| formula | space group | case | method | swap energy ΔE_swap for two nearby atoms [eV] |
|---|---|---|---|---|
| Sr3Co8Si4 | I4/mmm | Sr_Co + Co_Sr antisite pair, charge: 0 | ML-r2SCAN | 3.5 |